# Properties predicted by machine learning for known or invented materials (not simulated directly)

Q: What does ML-r2SCAN+rVV10 give for Hf₁₄.₆Al₁₂.₆Zn₁₂.₃O₆₀.₅ glass (remark: a learned potential made the glass)?
A: The formation energy E_f is -3.03 eV atom⁻¹.

Q: What does ML-r2SCAN+rVV10 give for GeSeS glass (atomic ratio Ge:Se:S = 32:41:27) (remark: a learned potential made the glass)?
A: The formation energy E_f is -0.22 eV atom⁻¹.